Estimates for ideal, clean interfaces

| Crystal | Theory | Remark | Work of separation per unit area [J/m^2] |
|---|---|---|---|
| rhombohedral As(0001) on rhombohedral CaCN2(11-20) | surrogate r2SCAN+rVV10 | this method failed a lab check: work of separation | 0.4 |
| cubic BAs(110) on monoclinic Te2O5(10-1) | surrogate r2SCAN+rVV10 | - | 2.2 |